Surrogate-model predictions for real and hypothetical materials (not calculations):

Calculations on rhombohedral Y₄Cd₃Sb (R3̄m, rhombohedral) with ML-r2SCAN yield a spectral reflectance R(λ) at 450 nm of 49.6 %. With ML-r2SCAN, we obtain for orthorhombic IrAuSn₂ (Cmcm, orthorhombic) a figure of merit ρ_0λ of 17.9 ×10⁻¹⁶ Ω m². With ML-r2SCAN, we obtain for trigonal BiHgRuO₆ (P3̄1c, trigonal) an in-plane electron effective mass m*_ab of 0.76 m_0. Calculations on trigonal Li₃ScAs₂ (P3̄m1, trigonal) with ML-r2SCAN yield an electron polaron binding energy E_p of 21 meV. With ML-r2SCAN, we obtain for Ta2GeTe (P4/mmm) a real relative permittivity (n² − k²) at 633 nm of 5.2. Calculations on tetragonal Zr₅Be₄Ru (P4/mmm, tetragonal) with ML-r2SCAN yield a current spin polarization of -5 %. With ML-r2SCAN, we obtain for IrCu2Ga6 (P-3m1) a K/G of 3.91. Calculations on La5In (Cmmm) with ML-r2SCAN yield an unscreened intraband plasma energy of 3.28 eV. With ML-r2SCAN+rVV10, we obtain for (C2H10O2)Cl2 (P1) a density-of-states mass of conduction electrons of 0.86 m_0. With ML-r2SCAN+D4, we obtain for Sc6CoRu (I4/mmm) a DOS at the Fermi level of 0.61 per eV per atom. Calculations on tetragonal K₃RbIn₂As₈Au₆ (P4/mmm, tetragonal) with ML-r2SCAN+rVV10 yield a DOS at the Fermi level of 0.237 per eV per atom. With ML-r2SCAN+rVV10 and r2SCAN, we obtain for TlErTe2 (R-3m) an infrared intensity sum of 745 km/mol. With ML-r2SCAN, we obtain for triclinic Sr₃(SiO₄)₂ (P1̄, triclinic) a transverse sound velocity of 2.98 km s⁻¹. Calculations on rhombohedral Tl₂CdPbCl₆ (R3̄, rhombohedral) with ML-r2SCAN+U+rVV10 shifted to the HSE06 gap yield an ordinary index n_o at 589 nm (E ⊥ c) of 2.07. Calculations on cubic Rb₂Se (dirubidium selenide) (Fm3̄m, cubic) with ML-r2SCAN+rVV10 yield an ω_LO,max at Γ of 139 1/cm. With ML-r2SCAN+rVV10, we obtain for rhombohedral InHfSe₂ (R3m, rhombohedral) an E_form (SOC) of -1.05 eV/atom. With ML-r2SCAN+rVV10, we obtain for triclinic B₁₈H₁₂CuN₆S₄ (P1̄, triclinic) a predicted volumetric deformation potential of the energy gap of 0.47 eV. Calculations on P-6m2 WC(11-20) on Cmc21 Si2N2O(010) with ML-r2SCAN+rVV10 with HSE06 band edges (remark: this method failed a lab check) yield a Schottky barrier Φ_p of 2.84 eV. With ML-r2SCAN, we obtain for cubic MgZrCoIr (F4̄3m, cubic) a spectral reflectance R(λ) at 550 nm of 50.1 %. Calculations on tetragonal KBaNpO₄ (I4mm, tetragonal) with ML-r2SCAN yield a spacing of the two lowest conduction bands in the spin channel of the CBM of 0.06 eV. With ML-r2SCAN, we obtain for rhombohedral Bi₈AsTe₄Se₃ (R3̄m, rhombohedral) a bandwidth of hyperbolic dispersion of 0.000 eV. With ML-r2SCAN shifted to the HSE06 gap + SOC, we obtain for Cs2LiBiCl6 (Fm-3m) a V_d of 16.1. Calculations on CaSmCuO3Br (P4/nmm) with ML-r2SCAN yield a mean vibrational frequency of 259 1/cm. Calculations on monoclinic LaRh₃Bi₂ (P2₁/m, monoclinic) with ML-r2SCAN yield an unscreened intraband plasma energy of 3.16 eV.